## TlV(CO3)(OH) [P63/m]
ML-r2SCAN+rVV10 shifted to the HSE06 gap results
birefringence at long wavelengths: 0.121

## sodium tin antimonide (Na5SnSb3) [P21/c]
ML-r2SCAN+rVV10 shifted to the HSE06 gap results
birefringence at long wavelengths: 0.163

## K2YCrTe4 [P2/m]
ML-r2SCAN shifted to the HSE06 gap results
birefringence at long wavelengths: 0.38

## cesium strontium hydride (Cs4SrH6) [R-3c]
ML-r2SCAN+rVV10 shifted to the HSE06 gap results
birefringence at long wavelengths: 0.0048

## cesium calcium chloride (Cs6Ca7Cl20) [C2/m]
ML-r2SCAN shifted to the HSE06 gap results
birefringence at long wavelengths: 0.0045

## potassium indium fluoride (KInF3) [C2/m]
ML-r2SCAN shifted to the HSE06 gap results
birefringence at long wavelengths: 0.088

## calcium niobium vanadium oxide (Ca2NbVO6) [P-1]
ML-r2SCAN+U shifted to the HSE06 gap results
birefringence at long wavelengths: 0.054

## Sr2CaO6H6 [P21/c]
ML-r2SCAN shifted to the HSE06 gap results
birefringence at long wavelengths: 0.0105

## C16H16IF3O2 [P21]
ML-r2SCAN+rVV10 shifted to the HSE06 gap results
birefringence at long wavelengths: 0.147

## strontium cobalt fluoride (Sr2Co7F18) [P-1]
ML-r2SCAN shifted to the HSE06 gap results
birefringence at long wavelengths: 0.0221

## potassium cadmium mercury iodide (K2CdHgI6) [R3]
ML-r2SCAN+rVV10 shifted to the HSE06 gap results
birefringence at long wavelengths: 0.0268

## Gd3Rb3Si3Se4S8 [Amm2]
ML-r2SCAN+rVV10 shifted to the HSE06 gap results
birefringence at long wavelengths: 0.068

## Ag2CaPbCl6 [R3]
ML-r2SCAN shifted to the HSE06 gap with spin–orbit coupling results
birefringence at long wavelengths: 0.0220

## C9H13ZrO4 [Cc]
ML-r2SCAN+rVV10 shifted to the HSE06 gap results
birefringence at long wavelengths: 0.091

## GeSb2S6 [R3]
ML-r2SCAN+rVV10 shifted to the HSE06 gap results
birefringence at long wavelengths: 0.31

## niobium chloride (Nb3Cl8) [P-3m1]
ML-r2SCAN+rVV10 shifted to the HSE06 gap results
birefringence at long wavelengths: 0.56